# Output of a DFT surrogate for possibly hypothetical materials (not first-principles results)

Calculations on the 4H-SiC–Si0.6Al0.4O1.54N0.17 interface with ML-r2SCAN with hybrid band edges (remark: a learned potential made the glass; this method failed a lab check) yield an electron tunneling barrier of 2.0 eV. With ML-r2SCAN+rVV10, we obtain for ML MoSSe (S side down) in contact with Nb(110) a work of adhesion W_adh for rigid separation of 2.2 J m⁻². Calculations on ordered Cd0.25Zn0.75O (P-43m) with ML-r2SCAN meta-GGA yield a predicted band gap of 0.7 eV. With ML-HSE06 hybrid DFT, we obtain for ordered Cs0.5Na0.5VWO6 (P1) a predicted band gap of 3.6 eV. With ML-r2SCAN meta-GGA, we obtain for a Nb2CuSi2(310) slab (P4/mbm) a r²SCAN adsorption energy of NH3 of -1.2 eV. Calculations on a-Si0.8W0.13B0.07O2.095 with ML-r2SCAN+rVV10 (remark: a learned potential made the glass) yield a formation energy of -2.8 eV/atom. With an ML model of a dielectric-dependent hybrid + SOC, we obtain for the β-Al2O3/β-AlInxGa1−xO3 (x = 0.25) interface on a (010) β-Ga2O3 substrate (remark: this method failed a lab check) a valence band offset ΔEv (positive if lower in β-AlIn0.25Ga0.75O3) of 0.0 eV. With ML-r2SCAN meta-GGA, we obtain for the (001) surface of Cu2MoO5 (C2/m) (from the bulk band edges) an ionization energy of 7.0 eV. Calculations on a missing Ge atom in Ag2CoGeO4 (I-42m) with ML-r2SCAN+rVV10 with HSE06 band edges (remark: further charges may be stable) yield a (0/−) acceptor level above the valence band of 1.0 eV. With ML-r2SCAN+rVV10, we obtain for the β-PbF2(111)/rhombohedral KErTe2(0001) interface (remark: this method failed a lab check) a work of separation of 0.4 J m⁻². Calculations on a neutral missing Sm atom in Sm2In4B8P7 (P-6) (Sm-rich) with ML-r2SCAN meta-GGA yield an energy of formation of 4.4 eV. With ML-RPBE, we obtain for a Ca4AlC3(10-12) slab (P63/mmc) an adsorption energy of atomic carbon at the GGA-RPBE level of 2.6 eV. Calculations on C4Cu2CoN2O5S (P21) with ML-r2SCAN+rVV10 yield a modulus of rigidity of 16 GPa. With ML-r2SCAN meta-GGA, we obtain for YLa2RuO8 (Cm) an ωp of 0.4 eV. With ML-HSE06 hybrid DFT, we obtain for FeNiSe5 (Cmcm) a predicted band gap of 0.0 eV. Calculations on PbMnS2 (P21/c) with ML-HSE06, on the structure from r2SCAN+rVV10 yield an electronic dielectric constant of 8. With ML-r2SCAN+rVV10, we obtain for Cs2CuI2Cl2 (I-42m) a hole effective mass of 1.5 m_0. With ML-r2SCAN on a learned potential's paths, we obtain for Pd diffusion via vacancies in Pd2Ge (Pnnm) (path: the easiest) a migration energy ΔEm of 0.9 eV. With ML-r2SCAN meta-GGA, we obtain for Mn2CoNi2Mo8 (I4/mmm) an ωp of 3.2 eV. Calculations on V2RhIr4AlB2 (P4/mbm) with ML-r2SCAN meta-GGA yield a ΔEf of -0.6 eV/atom. Calculations on ordered Y2Te0.5Se2.5 (C2/m) with ML-HSE06 hybrid DFT yield an electronic dielectric constant of 6.5. Calculations on the tetragonal MgF2(100)/cubic SrZrO3(100) interface with ML-r2SCAN+rVV10 (remark: this method failed a lab check) yield a work of separation of 1.1 J m⁻². Calculations on the In0.4375Al0.1875Ga0.375P/Si interface on a (001) GaAs substrate with ML-HSE06 + SOC (remark: this method failed a lab check) yield a conduction band offset ΔEc (positive if lower in In0.4375Al0.1875Ga0.375P) of -0.8 eV. Calculations on La7ZnP2 (Pmc21) with ML-r2SCAN+rVV10 yield an ωp of 1.5 eV.